| Crystal | Symmetry | Case | Theory | Remark | Result |
|---|---|---|---|---|---|
| Ga2SbAs | P-4m2, tetragonal | point defect Rh_{Ga}, under the most favorable growth conditions for the defect | ML-r2SCAN+rVV10 with HSE06 band edges | further charges may be stable | E_form (EF at midgap) 2.2 eV |
| interface of In0.6875Al0.3125As0.1875P0.8125 with InAlAs (In content 56.25%) grown on In0.9375Al0.0625P(110) | - | - | ML-HSE06 with spin–orbit coupling | this method failed a lab check | conduction band offset ΔEc (positive if lower in In0.6875Al0.3125As0.1875P0.8125) -0.1 eV |
| Ba5La2 | C2/c, monoclinic | - | ML-r²SCAN | - | plasma energy ħω_p 1.1 eV |
| interface of AlAsP (P content 31.25%) with Al0.125Ga0.875As0.5625Sb0.4375 grown on AlP(001) | - | - | ML-HSE06 with spin–orbit coupling | this method failed a lab check | valence band offset ΔEv (positive if lower in Al0.125Ga0.875As0.5625Sb0.4375) -1.4 eV |
| KInTe2 (10-110) surface | R-3m, rhombohedral | from the bulk band edges | ML-r²SCAN | - | VBM depth below vacuum 4.8 eV |
| Na2Ra2UO2S4 | P-1 | - | ML-r²SCAN | - | bulk modulus B0 40 GPa |
| La(OH)Br2 | P21/m, monoclinic | - | ML-r2SCAN+rVV10 | - | predicted energy gap 4.2 eV |
| La4GeN2 | P21, monoclinic | - | ML-r²SCAN | - | bulk modulus B0 65 GPa |
| VNi3 contact to AlGaN2 (0001) | - | - | ML-r²SCAN | - | energy per unit interface area 2.0 J m⁻² |
| Y5GeSb (100) surface | P4/mmm, tetragonal | - | ML-r²SCAN | - | work function Φ 3.0 eV |
| Pt (111) in contact with Li2O (111) | - | - | ML-r2SCAN+rVV10 with HSE06 band edges | - | n-type Schottky barrier 5.5 eV |
| monoclinic ScNbO4 (010) on top of trigonal Ti2O (01-11) | - | - | ML-r2SCAN+rVV10 | this method failed a lab check | interface separation energy 2.4 J m⁻² |
| 90.7ZrO2–9.3Lu2O3 glass (mol%) | - | - | ML-r2SCAN+rVV10 | a learned potential made the glass | dens. 6.1 g cm⁻³ |
| Sr3Mn10O14F12 | P212121 | - | ML-HSE | - | predicted energy gap 2.5 eV |
| HfPt5As | P4/mmm, tetragonal | point defect V_{Hf}×, at the Hf-rich extreme | ML-r²SCAN | - | E_form 4.2 eV |
| interface of AlPSb (Sb content 93.75%) with GaSb grown on GaSb(110) | - | - | ML-HSE06 with spin–orbit coupling | this method failed a lab check | conduction band offset ΔEc (positive if lower in AlP0.0625Sb0.9375) -0.4 eV |
| crystalline MoC/a-Al2O3 interface | - | - | ML-r²SCAN | a learned potential made the glass | rigid work of separation 1.1 J m⁻² |
| B4OsPt7 (011) surface | Cmm2, orthorhombic | - | ML-DFT-LDA | - | specific surface energy 2.0 J m⁻² |
| Na8RuO6 | P-1 | (001) surface | ML-r2SCAN+rVV10 | - | VBM depth below vacuum 2.0 eV |
| LaAgSi2 | P4/mmm, tetragonal | - | ML-r²SCAN | - | enthalpy of formation -0.4 eV/atom |
| Ni3MoO6 | R-3, rhombohedral | T = 300 K | ML-r²SCAN | - | lattice contribution to thermal conductivity in the isotopically pure limit 4 W/(m·K) |
| As24Si12Ge4S53Se7 glass | - | - | an ML model of a learned potential | - | dens. 2.6 g cm⁻³ |
| orthorhombic YF3 (010)/orthorhombic FeP2 (010) heterojunction | - | - | ML-r2SCAN+rVV10 with HSE06 band edges | - | valence band offset ΔEv (positive if lower in FeP2) -4.9 eV |
| Hf2GeO6 | Pbcn | (130) surface | ML-r2SCAN+rVV10 | - | VBM depth below vacuum 7.1 eV |
| 63.3HfO2–26.6La2O3–10.1ZrO2 glass (mol%) | - | - | ML-r2SCAN with HSE06's shift | a learned potential made the glass; this method failed a lab check | predicted Tauc optical gap 5.4 eV |
| amorphous Er0.9Ba0.1O1.05N0.26 on GaN | - | - | ML-r2SCAN with hybrid band edges | a learned potential made the glass; this method failed a lab check; 4f levels left out | electron tunneling barrier 1.1 eV |
| monolayer α-In2Se3 (tetrahedral In down) on 1T-TaSe2 | - | - | ML-r2SCAN+rVV10 | - | unrelaxed W_sep 0.2 J m⁻² |
| HgCd3Se4 | P-4m2 | - | ML-r2SCAN and r2SCAN+rVV10 | - | ion-clamped dielectric constant 7.7 |
| RhAuGe2 | Pmn21, orthorhombic | - | ML-r²SCAN | - | predicted energy gap 0.0 eV |
| Ru(0001) on ZnO(10−10) (wurtzite structure) | - | - | ML-r2SCAN+rVV10 with HSE06 band edges | - | n-type Schottky barrier 0.3 eV |
| HgLa2CoS5 (102) surface | I4/mcm, tetragonal | from the bulk band edges | ML-r²SCAN | - | VBM depth below vacuum 5.4 eV |
| Mn2HfO7 | P1, triclinic | - | ML-r2SCANh | without LO-TO splitting | maximum zone-center phonon frequency (no LO-TO splitting) 993 1/cm |